Estimates from a network trained on simulations for real and hypothetical materials (not simulated directly).

- B₂₀Sc₃Si₄Ti₉ (P3̄m1): ML-PBEsol bulk modulus 215 GPa
- BHOXe (R3m): ML-r2SCAN+rVV10 bulk modulus 29 GPa